All results below come from a machine-learned surrogate that estimates what the named method would give; none is a calculation or measurement. Some random noise has been added.

Within the ML-estimated HSE06 approximation, the complex binding energy (sum of the two neutral formation energies minus that of the neutral pair) for one W atom in an interstitial position as a nearest neighbour of one Mn atom in an interstitial position in SiGe, ordered as zinc blende (the real alloy is random) takes the value about 0.9 eV.
Next is a dopant-vacancy complex of composition As3SeV in silicon, where ML-estimated HSE06 puts the total binding energy (energy released on assembling the neutral cluster from isolated neutral defects) at 7.9 eV.
This section concerns germanium containing one Mn atom in an interstitial position attached to a cluster of one Se substituted next to a vacancy, whose sequential binding energy (energy with which the preformed neutral cluster holds one further neutral interstitial) in ML-estimated HSE06 is 3.3 eV.
ML-estimated HSE06 puts the neutral-pair binding energy (positive when the pair is more stable than its separate neutral parts) for the Cu_Si substitutional defect and one Au atom in place of a host Si atom in adjacent positions in the SiGe, ordered as zinc blende (the real alloy is random) lattice at about 0.3 eV.
The short answer is that the ML-estimated HSE06 interstitial detachment energy (cost of moving the added interstitial far from the cluster, all species neutral) for H at an interstitial site added to the AlV complex in Si (Fd-3m) is 2.4 eV.
The table lists the ML-estimated HSE06 neutral complex binding energy for one Zr atom in an interstitial position and Y at a site normally held by Ge on neighbouring sites in SiGe as about 2.59 eV.
For the pair binding strength (energy by which the neutral pair lies below its separate neutral constituents) of the Zr_i defect and the Y-on-Si substitution in adjacent positions in the SiGe (F-43m) lattice, ML-estimated HSE06 yields 1.92 eV.
The value we adopt for the ML-estimated HSE06 pairing energy (isolated neutral defects minus neutral pair, positive if bound) of a defect pair in Si (Fd-3m) with an extra Cl atom between lattice sites next to Br substituting for Si is 2.76 eV.
We consider C at an interstitial site held at a dopant-vacancy complex of composition Mg3V in germanium (remark: all defects neutral), for which the ML-estimated HSE06 interstitial-to-cluster binding energy is 3.2 eV.
According to ML-estimated HSE06, the pair binding energy for a defect pair in Si (Fd-3m) with Ni substituting for Si next to Hf on a host lattice site (remark: all defects neutral) equals 1.5 eV.
